Estimated by a model fitted to DFT

## Pbcn Mo2C(101)/Imm2 Cu2GeTe3(010) interface
estimated r2SCAN+rVV10 results
work of separation: 2.56 J/m²

## P63/mmc NbSe2(0001)/Imm2 Cu2GeTe3(101) interface
estimated r2SCAN+rVV10 results
work of separation: 0.6 J/m²

## P63/mmc Hf(10-10)/P63mc ZnO(10-10) interface
estimated r2SCAN+rVV10 results
remark: this method failed a lab check: work of separation
work of separation: 3.8 J/m²

## Fd-3m NdMg2(100)/Pm-3m SrTl(100) interface
estimated r2SCAN+rVV10 results
work of separation: 1.59 J/m²

## C2/m Hf2Te(100) on R-3m CdCl2(0001)
estimated r2SCAN+rVV10 results
remark: this method failed a lab check: work of separation
work of separation: 0.44 J/m²

## Pnma PbCl2(100)/F-43m TaRuSb(110) interface
estimated r2SCAN+rVV10 results
work of separation: 1.18 J/m²

## I4/mmm Bi2O2Se(112)/Pmn21 Cu2CdSiSe4(010) interface
estimated r2SCAN+rVV10 results
work of separation: 0.47 J/m²

## P42/nmc HfO2(100)/Cc Cu2SiS3(010) interface
estimated r2SCAN+rVV10 results
work of separation: 1.91 J/m²

## I4/mcm Co2B(101)/I41/amd Mo2N(100) interface
estimated r2SCAN+rVV10 results
work of separation: 3.85 J/m²

## P63/mmc NiSb(10-11)/P-3m1 PtSe2(0001) interface
estimated r2SCAN+rVV10 results
work of separation: 1.08 J/m²

## Pm-3m CsAu(110)/I4/mcm SrS2(112) interface
estimated r2SCAN+rVV10 results
work of separation: 0.77 J/m²

## P42/mnm MnF2(110)/Fm-3m CaO(100) interface
estimated r2SCAN+rVV10 results
work of separation: 1.01 J/m²